# Predictions of a model fitted to DFT for possibly hypothetical materials

ML-r2SCAN with HSE06 band edges run on film of YAu on AlN(000-1) (remark: this method failed a lab check) finished: electron barrier = 2.08 eV
ML-r2SCAN with HSE06 band edges run on film of YZn12 on AlGaN2(10-10) (remark: this method failed a lab check) finished: electron barrier = 1.97 eV
ML-r2SCAN with HSE06 band edges run on film of Pt3Zn on Si(111), with interfacial Ir (remark: this method failed a lab check) finished: electron barrier = 0.77 eV
ML-r2SCAN with HSE06 band edges run on YSn3 on ZnO(0001) (remark: this method failed a lab check) finished: electron barrier = -0.29 eV
ML-r2SCAN with HSE06 band edges run on film of AuCu on α-Ga2O3(0001) (remark: this method failed a lab check) finished: electron barrier = 1.85 eV
ML-r2SCAN with HSE06 band edges run on film of CrB2 on GaAs(110) (remark: this method failed a lab check) finished: electron barrier = 0.46 eV
ML-r2SCAN with HSE06 band edges run on film of ScRu on AlGaSb2(001) (remark: this method failed a lab check) finished: electron barrier = 0.36 eV
ML-r2SCAN with HSE06 band edges run on film of Ta5Sb4 on GaN(0001) (remark: this method failed a lab check) finished: electron barrier = 0.48 eV
ML-r2SCAN with HSE06 band edges run on film of CoPt on diamond(110) (remark: this method failed a lab check) finished: electron barrier = 4.18 eV
ML-r2SCAN with HSE06 band edges run on film of HfCo on AlGaN2(10-10) (remark: this method failed a lab check) finished: electron barrier = 1.44 eV
ML-r2SCAN with HSE06 band edges run on TaB2 on c-BN(110) (remark: this method failed a lab check) finished: electron barrier = 3.10 eV
ML-r2SCAN with HSE06 band edges run on IrTe2 on Si(001), with segregated Au (remark: this method failed a lab check) finished: electron barrier = 0.60 eV